Surrogate-model predictions

## film of Ca3BiN(110) on AgBr(100)
estimated r2SCAN+rVV10 results
W_sep: 1.32 J m⁻²

## film of BiGaO3(100) on FeSi(100)
estimated r2SCAN+rVV10 results
W_sep: 1.84 J m⁻²

## film of TiSi2(001) (Fddd) on Nb3Te(111)
estimated r2SCAN+rVV10 results
W_sep: 3.65 J m⁻²

## Pm-3m UO3(110) on P4/nmm AcOBr(001)
estimated r2SCAN+rVV10 results
W_sep: 0.9 J m⁻²

## film of NbTe4(100) on SrTl(110)
estimated r2SCAN+rVV10 results
W_sep: 1.14 J m⁻²

## Pm-3m SrHg(110) on Pnma ZrGe(110)
estimated r2SCAN+rVV10 results
W_sep: 1.58 J m⁻²

## film of ZrSi2(010) on Th(100)
estimated r2SCAN+rVV10 results
W_sep: 3.6 J m⁻²

## film of TiTe2(0001) on Nb2B3(010)
estimated r2SCAN+rVV10 results
W_sep: 1.92 J m⁻²

## film of FeAl6(001) on In(110)
estimated r2SCAN+rVV10 results
W_sep: 1.65 J m⁻²

## film of MnPt(001) on As2Te3(100)
estimated r2SCAN+rVV10 results
remark: this method failed a lab check: work of separation
W_sep: 2.45 J m⁻²

## film of Cr2AlC(0001) on InAs(111)A
estimated r2SCAN+rVV10 results
remark: this method failed a lab check: work of separation
W_sep: 2.98 J m⁻²

## film of MoC(10-10) on LiBr(100)
estimated r2SCAN+rVV10 results
remark: this method failed a lab check: work of separation
W_sep: 0.33 J m⁻²

## film of Nb2B3(010) on SnO2(110)
estimated r2SCAN+rVV10 results
remark: this method failed a lab check: work of separation
W_sep: 3.16 J m⁻²

## film of LaSn3(100) on Na(100)
estimated r2SCAN+rVV10 results
W_sep: 0.93 J m⁻²

## MgO(001) with a Fe(110) overlayer
estimated r2SCAN+rVV10 results
remark: this method failed a lab check: a work of adhesion's change between two substrates
W_sep: 1.21 J m⁻²

## P-3m1 MgI2(0001) on P-3m1 Mg3Nb6O11(10-10)
estimated r2SCAN+rVV10 results
W_sep: 0.38 J m⁻²

## film of TaB(111) on RuSb2(110)
estimated r2SCAN+rVV10 results
remark: this method failed a lab check: work of separation
W_sep: 2.06 J m⁻²

## film of HoRh(110) on Rb2TeCl6(110)
estimated r2SCAN+rVV10 results
remark: this method failed a lab check: work of separation
W_sep: 1.81 J m⁻²

## film of Na3P(0001) on MgO2H2(0001)
estimated r2SCAN+rVV10 results
W_sep: 0.58 J m⁻²

## film of YPO4(110) on Mg2SiO4(100)
estimated r2SCAN+rVV10 results
W_sep: 0.88 J m⁻²

## Ir(111) on YVO4(110) (zircon structure)
estimated r2SCAN+rVV10 results
remark: this method failed a lab check: a work of adhesion's change between two substrates
W_sep: 0.97 J m⁻²

## Pm-3n W(111) on P21/m MoTe2(001)
estimated r2SCAN+rVV10 results
W_sep: 2.39 J m⁻²

## K(110) on Na2O(111) (antifluorite structure)
estimated r2SCAN+rVV10 results
remark: this method failed a lab check: a work of adhesion's change between two substrates
W_sep: 0.23 J m⁻²

## R-3m RbSmO2(0001) on I41/a ZrGeO4(112)
estimated r2SCAN+rVV10 results
W_sep: 0.71 J m⁻²